Surrogate-model predictions for known or invented materials (not calculations):

ML-r²SCAN gives K10At3H7 [I4/mmm] an estimated band gap E_g of 3.6 eV.
ML-r²SCAN predicts that Ti6Nb6MoC2N11 [#194] has an estimated band gap E_g of 0.0 eV.
ML-vdW-DF-cx gives TiTaSe [#129] an estimated band gap E_g of 0.0 eV.
ML-r²SCAN gives Sr2NiO4 [#64] an estimated band gap E_g of 0.0 eV.